{"formula": "amorphous silicon aluminum boron oxide (Si0.79Al0.14B0.07O1.895)", "xc": "ML-r2SCAN+rVV10", "remark": "a learned potential made the glass", "mass density [g/cc]": 2.23}
{"formula": "VNi2Ir", "sg": "P4/mmm", "xc": "ML-r²SCAN", "estimated band-gap energy [eV]": 0.00}
{"formula": "S18H10Cd2N4O12", "sg": "C2/c, no. 15", "xc": "ML-HSE", "estimated band-gap energy [eV]": 3.19}
{"formula": "amorphous Si67N22C11 at 2.894 g/cm³", "xc": "ML-r2SCAN+rVV10", "remark": "a learned potential made the glass", "ΔE_f [eV per atom]": -0.19}
{"formula": "CaBi2S4", "sg": "Pnma", "case": "P on S's site", "xc": "ML-r2SCAN with HSE06 band edges", "remark": "further charges may be stable", "(+/0) donor level above the valence band [eV]": 0.54}
{"formula": "Zn5O4Br2", "sg": "Pmn21, no. 31", "case": "(110) surface plane", "xc": "ML-r²SCAN", "surface energy σ [J/m²]": 0.54}
{"formula": "NaTaO3/LaAl0.5In0.5O3 interface on SrTiO3(001)", "xc": "an ML model of a dielectric-dependent hybrid+SOC", "remark": "this method failed a lab check", "conduction band offset of LaAl0.5In0.5O3 with respect to NaTaO3 [eV]": 2.22}
{"formula": "a-Si-C-H-O (21 at.% C, 17 at.% H and 11 at.% O, balance Si, 1.994 g/cm3)", "xc": "ML-r2SCAN+rVV10", "remark": "a learned potential made the glass", "Young's modulus E [GPa]": 81}
{"formula": "β-Ga2O3(100)–VPt interface", "xc": "ML-r²SCAN", "energy per unit interface area [J/m²]": 0.47}
{"formula": "amorphous Si41Na23B19Mg17 oxide", "xc": "ML-r2SCAN+rVV10", "remark": "a learned potential made the glass", "mass density [g/cc]": 2.37}
{"formula": "Al(001) coating on diamond-type C(111)", "xc": "ML-r2SCAN+rVV10", "remark": "this method failed a lab check", "interfacial work of separation [J/m²]": 1.02}
{"formula": "a-S-Te-Al (20 at.% Te and 7 at.% Al, balance S)", "xc": "an ML model of a learned potential", "mass density [g/cc]": 3.06}
{"formula": "amorphous lanthanum aluminum zirconium oxide (Al/(La+Al+Zr) = 0.27, Zr/(La+Al+Zr) = 0.26)", "xc": "ML-r2SCAN+rVV10", "remark": "a learned potential made the glass", "mass density [g/cc]": 5.39}
{"formula": "a-SiYScON (26.8 at.% Si, 7.3 at.% Y, 4.2 at.% Sc, 43.2 at.% O and 18.5 at.% N)", "xc": "ML-r²SCAN", "remark": "a learned potential made the glass", "formation energy E_f [eV per atom]": -2.54}
{"formula": "AgZn6Bi17O32", "sg": "R-3c, no. 167", "case": "neutral vacancy on the O sublattice, under oxygen-rich conditions", "xc": "ML-r²SCAN", "E_f [eV]": 2.67}
{"formula": "MnAsO4", "sg": "C2/m", "xc": "ML-r²SCAN", "shear modulus G [GPa]": 59}
{"formula": "Rb2Te2", "sg": "P-62m, no. 189", "xc": "ML-r2SCAN+rVV10", "hole effective mass m_p* [m_e]": 1.52}
{"formula": "ordered Ga0.2Al0.8Sb", "sg": "Imm2, no. 44", "xc": "ML-HSE", "electronic dielectric constant": 10.6}
{"formula": "Sn6Se2S2O13F2", "sg": "P-1, no. 2", "xc": "ML-r2SCAN+rVV10", "bulk elastic modulus [GPa]": 22.6}
{"formula": "cubic RbCl(100) deposited on tetragonal PrOCl(001)", "xc": "ML-r2SCAN+rVV10", "remark": "this method failed a lab check", "interfacial work of separation [J/m²]": 0.30}
{"formula": "CoSbTe", "sg": "P213, no. 198", "case": "neutral vacancy on the Te sublattice, under tellurium-rich conditions", "xc": "ML-r²SCAN", "E_f [eV]": 3.02}
{"formula": "Pt2AgZn", "sg": "P4/mmm, no. 123", "xc": "ML-r²SCAN", "heat of formation [eV per atom]": -0.32}
{"formula": "CaPb gate electrode on ZrO2", "xc": "ML-r²SCAN", "remark": "a learned potential made the glass", "work of separation with slabs frozen at the interface geometry [J/m²]": 2.33}
{"formula": "BaAl2S4", "sg": "Fddd, no. 70", "case": "T/K = 300", "xc": "ML-r²SCAN", "lattice thermal conductivity without isotope scattering [W/m·K]": 3.22}